Rough figures, taken from calculations and perturbed at random

Calculations on Ga_Al-Nᵢ in AlN (aluminum nitride) with approximate hybrid DFT (HSE06) yield a pairing energy (Ga_Al× + Nᵢ′′′ → (Ga_Al–Nᵢ)′′′, isolated defects minus complex) of -0.17 eV.

Calculations on F_O-Hf_In in bixbyite In₂O₃ (Ia-3) with approximate hybrid DFT (HSE06) yield a pairing energy (neutral defects, isolated defects minus complex) of -0.87 eV.

With approximate hybrid DFT (HSE06), we obtain for V_Al-V_As in AlAs (aluminum arsenide) (remark: v_Al can rearrange into a lower defect) a pairing energy (V_Al× + V_As• → (V_Al–V_As)•, isolated defects minus complex) of 2.3 eV.

Calculations on Ga_Cd-V_Te in CdTe (cadmium telluride) with approximate hybrid DFT (HSE06) yield a pairing energy (EF at midgap, isolated defects minus complex) of 0.1 eV.

With approximate hybrid DFT (HSE06), we obtain for Al on Hf's site next to Si on Hf's site in HfO2 (Pca21) a pairing energy (Al_Hf× + Si_Hf× → (Al_Hf–Si_Hf)×, isolated defects minus complex) of 0.45 eV.

Calculations on Y on Hf's site next to a vacancy of O in HfZrO4 (Pc) (an ordered alloy) with approximate hybrid DFT (HSE06) yield a pairing energy (neutral defects, isolated defects minus complex) of 3.73 eV.

With approximate hybrid DFT (HSE06), we obtain for F_O-S_O in alpha-quartz SiO₂ (remark: F_O–S_O(+1) has rearranged away from the named sites) a pairing energy (F_O• + S_O× → (F_O–S_O)•, isolated defects minus complex) of 0.47 eV.

With approximate hybrid DFT (HSE06), we obtain for Mg_Zn-Znᵢ in ZnO (zinc oxide) (remark: Mg_Zn–Zn_i(+2) has rearranged away from the named sites) a pairing energy (EF at the VBM, isolated defects minus complex) of 0.49 eV.

With approximate hybrid DFT (HSE06), we obtain for B on Si's site next to vanadium (V, which isn't a vacancy) on Si's site in 4H-SiC (P63mc) a pairing energy (EF at the VBM, isolated defects minus complex) of 0.69 eV.

With approximate hybrid DFT (HSE06), we obtain for La_Hf-La_Hf in hafnon (HfSiO₄) a pairing energy (La_Hf× + La_Hf• → (La_Hf–La_Hf)•, isolated defects minus complex) of -0.14 eV.

With approximate hybrid DFT (HSE06), we obtain for Ge_C-V_C in C (Fd-3m) a pairing energy (neutral defects, isolated defects minus complex) of 5.86 eV.

Calculations on Ga_Al-N_O in theta-Al₂O₃ with approximate hybrid DFT (HSE06) yield a pairing energy (Ga_Al× + N_O′ → (Ga_Al–N_O)′, isolated defects minus complex) of 0.17 eV.